compound	method	remark	conduction band offset ΔE$_{c}$ (positive if lower in In$_{0.25}$Al$_{0.75}$P) [eV]
In0.25Al0.75P/In0.1875Al0.8125As0.125P0.875 on InP(001)	ML-HSE06 + spin-orbit coupling	this method failed a lab check	-0.01